1. α-FeSi2 deposited on β-Ga2O3(100): ML-r²SCAN with HSE06 band edges (remark: this method failed a lab check) n-type Schottky barrier 0.26 eV
2. TiSb2 deposited on BeTe(001): ML-r²SCAN with HSE06 band edges (remark: this method failed a lab check) n-type Schottky barrier 1.75 eV